ML estimates for possibly hypothetical materials (not simulated directly)

We ran ML-r²SCAN on GeSc₅Si₅ [C2/m, #12] and found that its average volume per atom is 17.9 Å³/atom. When B₈Ir₂₄PtTi₇ [I4/mmm, #139] is calculated with ML-r²SCAN, the average volume per atom is 12.8 Å³/atom.